# Learned estimates of DFT results for possibly hypothetical materials

ML-r2SCAN, against HSE06's band edges run on cubic GaAl3P4 (gallium aluminum phosphide) [P-43m, cubic], substitutional Os impurity at the Ga site finished: defect's deepest level, from the nearer band edge = 0.9 eV
ML-DFT-HSE06 run on trigonal F6SiTl2 [P-3m1, trigonal] finished: birefringence = 0.02
ML-DFT-r2SCAN run on hexagonal AsCdLaN2Zn2 [P63/mmc, hexagonal], neutral N vacancy defect finished: change of the net moment by a vacancy = 0.00 μB
ML-DFT-r2SCAN run on orthorhombic Ba-Au-Bi compound Ba8AuBi5 [Cmmm, orthorhombic] finished: r2SCAN gap without the coupling = 0.7 eV
ML-DFT-r2SCAN run on monoclinic Ca-Pt-Zn compound CaPtZn [C2/c, monoclinic] finished: interband ε2 (2 eV) = 15
ML-DFT-r2SCAN run on orthorhombic Se2Ta2Te [Cmc21, orthorhombic] finished: estimated band gap with spin-orbit coupling = 0.0 eV
ML-DFT-r2SCAN run on orthorhombic La-Ni-Ir compound La3Ni3Ir [Cmcm, orthorhombic] finished: interband ε2 (1.25 eV) = 33
ML-r2SCAN+rVV10 run on monoclinic As2H2Li2O6RbTl [C2, monoclinic] finished: Debye temperature of the mean phonon frequency = 949 K
ML-r2SCAN shifted to the HSE06 gap run on orthorhombic Ca2InTiS5 (calcium indium titanium sulfide) [Cmc21, orthorhombic] finished: efficiency of an ideal solar cell 0.5 μm thick by direct absorption = 13 %
ML-DFT-r2SCAN run on Rh4IrGa5 [P4/mmm] finished: interband ε2 (3 eV) = 13
ML-DFT-r2SCAN run on InMgAuCr [F-43m] finished: daylight through a 10 nm film = 26 %
ML-r2SCAN+rVV10 run on orthorhombic TlAgNpTe3 (thallium silver neptunium telluride) [Cmcm, orthorhombic] finished: hole density of states mass = 1.5 m_e
ML-DFT-HSE06 run on monoclinic ScInPt2F14 (scandium indium platinum fluoride) [P21/c, monoclinic] finished: reflectance below the gap = 0.056
ML-DFT-r2SCAN run on Ba2CuSn [Amm2] finished: states at Fermi level = 0.6 per eV per atom
ML-r2SCAN+rVV10 run on In6GaBi2 [Amm2] finished: reflectance (450 nm) = 79 %
ML-r2SCAN+rVV10 run on trigonal Rb-Cs-Sn-Bi compound RbCsSn2Bi2 [P3m1, trigonal] finished: hole mass (in the ab plane) = 0.4 m_e
ML-DFT-r2SCAN run on monoclinic CaCuO12Sb4 [C2/c, monoclinic] finished: vibrational free energy (50 K) = 71 meV/atom
ML-r2SCAN+U run on monoclinic LiMo2P2Se11 [P21/m, monoclinic] finished: volume = 25 Å³ per atom
ML-DFT-r2SCAN run on RhCu3Sc4 [P4/mmm] finished: elastic constant (C11) = 163 GPa
ML-DFT-HSE06 run on tetragonal Cu2Ge8HgSn2Zn2 [P-4, tetragonal] finished: density = 6.4 g/cm³
ML-r2SCAN+rVV10 shifted to the HSE06 gap run on monoclinic C7H5Br2NS [P21/c, monoclinic] finished: efficiency of an ideal solar cell 0.5 μm thick by direct absorption = 0 %
ML-DFT-r2SCAN run on tetragonal LaOSbZn [P4/nmm, tetragonal], at T = 300 K finished: lattice thermal diffusivity = 2.0 mm²/s
ML-DFT-r2SCAN run on orthorhombic Mg-Sn-Ga compound Mg3Sn2Ga3 [Cmcm, orthorhombic] finished: reflectance (dip in reflectance) = 71 %
ML-DFT-r2SCAN run on Ga8Fe12Co3Rh9 [Cmcm] finished: states at Fermi level = 0.40 per eV per atom
ML-DFT-HSE06 run on hexagonal B5PS [P63mc, hexagonal], (10-11) facet, from the bulk band edges finished: electron affinity = 3.5 eV
ML-DFT-r2SCAN run on monoclinic Sc5InS5 (scandium indium sulfide) [C2/m, monoclinic] finished: unscreened plasma energy of free electrons = 1.9 eV
ML-DFT-r2SCAN run on hexagonal La-Pd-In compound La3Pd2In3 [P-62m, hexagonal] finished: interband ε2 (1.5 eV) = 24
ML-r2SCAN+U shifted to the HSE06 gap run on MnV2O7 [P21/c] finished: birefringence at long wavelengths = 0.07
ML-r2SCAN+rVV10 run on monoclinic B7H6N4Zn [C2/c, monoclinic] finished: gap slope with pressure = -148 meV/GPa
ML-r2SCAN+rVV10 with HSE06 band edges run on Fm-3m LiCl(100) on Ia-3 Lu2O3(110) finished: conduction offset (film less substrate) = 1.4 eV
ML-r2SCAN with HSE06 band edges run on CaGe deposited on ZnTe (110) (remark: this method failed a lab check) finished: hole barrier = 1.3 eV
ML-r2SCAN+rVV10 run on Rh (001) on Sn-terminated CaSnO3 (010) (orthorhombic perovskite structure) (remark: this method failed a lab check) finished: work of adhesion (at most twice the metal's surface energy) = 2.3 J/m²